Estimated by a model fitted to DFT

surrogate r2SCAN+rVV10 gives P-3m1 Zr5Te6(10-10) on P-3m1 La2O3(0001) (remark: this method failed a lab check: work of separation) a work of separation of 1.15 J/m².

surrogate r2SCAN+rVV10 predicts that rhombohedral Bi(01-12)/tetragonal PbClF(001) (remark: this method failed a lab check: work of separation) has a work of separation of 0.22 J/m².